V(110) on Ta2Si(101) (CuAl2 structure); ML-r2SCAN+rVV10 (remark: this method failed a lab check); reversible work per unit area to separate the interface into two free surfaces 4.90 J/m2
Ir(001)–NiGe(210) interface; ML-r2SCAN+rVV10 (remark: this method failed a lab check); reversible work per unit area to separate the interface into two free surfaces 3.86 J/m2
CuPd(110)–Ta2O5(111) interface; ML-r2SCAN+rVV10 (remark: this method failed a lab check); reversible work per unit area to separate the interface into two free surfaces 1.06 J/m2
Ir(001)–Ga-terminated Ti2GaC(0001) interface; ML-r2SCAN+rVV10 (remark: this method failed a lab check); reversible work per unit area to separate the interface into two free surfaces 5.07 J/m2
Ir(111)–VB(111) interface; ML-r2SCAN+rVV10 (remark: this method failed a lab check); reversible work per unit area to separate the interface into two free surfaces 5.33 J/m2
Na(110) on W2C(101) (ζ-Fe2N structure); ML-r2SCAN+rVV10 (remark: this method failed a lab check); reversible work per unit area to separate the interface into two free surfaces 1.52 J/m2
CuZn(110)–WO3(001) interface; ML-r2SCAN+rVV10 (remark: this method failed a lab check); reversible work per unit area to separate the interface into two free surfaces 0.74 J/m2
Pd(111) on TaN(10−10) (tungsten carbide structure); ML-r2SCAN+rVV10 (remark: this method failed a lab check); reversible work per unit area to separate the interface into two free surfaces 2.52 J/m2
CuAu(101)–Na2O(111) interface; ML-r2SCAN+rVV10 (remark: this method failed a lab check); reversible work per unit area to separate the interface into two free surfaces 0.58 J/m2
V(110)–Ta2C(01−12) interface; ML-r2SCAN+rVV10 (remark: this method failed a lab check); reversible work per unit area to separate the interface into two free surfaces 4.46 J/m2
Ru(0001)–Si-terminated Mo3Si(110) interface; ML-r2SCAN+rVV10 (remark: this method failed a lab check); reversible work per unit area to separate the interface into two free surfaces 4.50 J/m2
Ga(010) on Ta2Si(101) (CuAl2 structure); ML-r2SCAN+rVV10 (remark: this method failed a lab check); reversible work per unit area to separate the interface into two free surfaces 3.07 J/m2